Q: What does ML-r2SCAN give for a (110)-oriented surface of Cs₂Si [P1̄, triclinic]?
A: The WF is 1.61 eV.

Task: estimate the ML-r2SCAN+rVV10 with HSE06 band edges result for P4mm BaTiO3(110) on Pn-3m Cu2O(110).
Answer: ΔE_v (BaTiO₃ relative to Cu₂O) -2.35 eV

Task: estimate the ML-r2SCAN+rVV10 result for Cu₃Ga₃In₂P₂Te₆ [I4̄2m, tetragonal].
Answer: estimated band gap 0.37 eV

Task: estimate the ML-r2SCAN result for Hf₃Rh₁₀Ti₉V₂ [Amm2, orthorhombic].
Answer: enthalpy of formation -0.72 eV atom⁻¹

Task: estimate the ML-r2SCAN result for AlO₄ScZn [Imma, orthorhombic] (for T = 300 K).
Answer: isotopically pure lattice thermal conductivity 15.7 W/mK

Q: What does ML-r2SCAN+rVV10 give for K9LiIn3Sb5Te2Se12 [P21/c]?
A: The compression modulus is 21.8 GPa.

Task: estimate the ML-r2SCAN result for the crystalline NbZrN₂–a-Al₂O₃ interface (remark: a learned potential made the glass; this method failed a lab check).
Answer: WF_eff 4.08 eV

Q: What does ML-r2SCAN give for Dy₄HfN₃O₁₄ [C2/c, monoclinic]?
A: The compression modulus is 134 GPa.

Task: estimate the ML-r2SCAN+rVV10 result for a (112̄3)-oriented surface of Hf₃Mg₅ [P6̄m2, hexagonal].
Answer: WF 3.78 eV

Q: What does ML-r2SCAN+U and HSE06 give for Fe2B3O2F14 [C2]?
A: The optical permittivity ε_opt is 2.49.

Task: estimate the ML-r2SCAN result for CoOPd [Cm, monoclinic].
Answer: estimated band gap 0.00 eV

Q: What does ML-r2SCAN+rVV10 give for PtSe₂ monolayer supported on NiAl(110)?
A: The unrelaxed work of separation W_sep is 1.09 J/m^2.